These notes report only estimates from a machine-learned model of what the named methods would give, not calculations or measurements. Some random noise has been added.

Applied to the (Co_Si + Mo_Si) complex in Si-I, ML-estimated HSE06 hybrid DFT gives the Eb for neutral pair from neutral constituents (isolated defects minus complex) as about 1.5 eV.
The ML-estimated r2SCAN meta-GGA prediction for the work of separation of Hf(0001) on Ta2C(01-11) with 9.6 C atoms per square nanometre where the two meet (remark: not checked against measurements) is 3.31 J/m2.
The ML-estimated r2SCAN meta-GGA result for the segregation energy (negative when the best interface site is more stable than a site inside the semiconductor) of a single S interstitial sitting between the YGa2 film and the Si(100) surface (remark: an idealized interface) is about -4.3 eV.
Applied to S replacing N paired with a Zn interstitial defect in 2H-AlN, ML-estimated HSE06 hybrid DFT gives the binding energy (positive if they attract) (between neutral defects) as 0.31 eV.
Next is a vacancy of In next to Cd on In's site in bixbyite In2O3 (Ia-3), where ML-estimated HSE06 hybrid DFT puts the binding energy E_b (neutral defects, energy released on pairing) at 0.19 eV.
If you need the E_bind (neutral defects, positive means attraction) for a B(Ge)-Al(Ge) pair in α-germanium, ML-estimated HSE06 hybrid DFT gives 0.6 eV.
The entry for the S_i defect at the plane of contact between Mo2C and SiGe(100) (remark: an idealized interface) records the ML-estimated r2SCAN meta-GGA segregation energy (final minus initial energy as the dopant leaves the semiconductor interior for the best interface site) as about -2.3 eV.
Here the association energy (energy cost of separating the pair) for neutral defects for a complex of Cr in an interstitial position and a Cu-for-B substitution in cubic BAs (F4̄3m) is given by ML-estimated HSE06 hybrid DFT as about 2.46 eV.
As for Ca on Ge's site next to Hf on Si's site in zinc-blende SiGe (F-43m, an ordered alloy), the binding energy (positive = bound) for neutral pair from neutral constituents with ML-estimated HSE06 hybrid DFT comes out at 2.3 eV.
Within the ML-estimated HSE06 hybrid DFT approximation, the E_bind (positive = bound) for neutral defects for Si on S's site next to Ti on Mo's site in 2H-MoS2 (P63/mmc) takes the value 0.3 eV.
Evaluating the bulk-to-interface transfer energy (dopant energy at the best interface site minus that in the semiconductor) for the Al_Ge substitutional defect at the junction of PtSi and Ge(110) (remark: an idealized interface) with ML-estimated r2SCAN meta-GGA gives -1.4 eV.
For a system consisting of the Co(0001)/Y2O3(110) interface after the addition of Cl at a coverage of 3/4 ML (remark: not checked against measurements), the ML-estimated r2SCAN meta-GGA relaxed work of separation (cost per unit area of detaching the film, with the impurity on the more favourable face) is 0.43 J/m2.
Our ML-estimated r2SCAN meta-GGA estimate of the film-substrate work of separation (including relaxation, with the impurity remaining on the surface where it is more stable) for the TiN(001)/Mo2C(111) junction incorporating B at 0.22 monolayer coverage (remark: not checked against measurements) is 1.79 J/m2.
Question: For a single Cu interstitial attached to the vacancy-centred CV cluster in elemental silicon-I, what is the sequential binding energy (energy with which the preformed neutral cluster holds one further neutral interstitial) in ML-estimated HSE06 hybrid DFT? Answer: 4.23 eV.
System: the (Co_{i}–Ti_{Si}) defect complex in 3C-silicon carbide (F-43m, cubic); functional: ML-estimated HSE06 hybrid DFT; binding energy (positive if they attract) (between neutral defects): 1.4 eV.
